crystal  space group  functional  remark  result
ScCd/amorphous ZrO2  -  ML-r²SCAN  a learned potential made the glass; this method failed a lab check  effective work function 3.60 eV
Rh4ScZn3  R-3m, no. 166  ML-r²SCAN  -  shear modulus 74 GPa
CNb2Se2 (01-12)  P-3c1, no. 165  ML-r2SCAN+rVV10  -  surface energy 0.91 J/m2
amorphous Si73La27 oxynitride with 28% N  -  ML-HSE  a learned potential made the glass  predicted gap with tail states 4.50 eV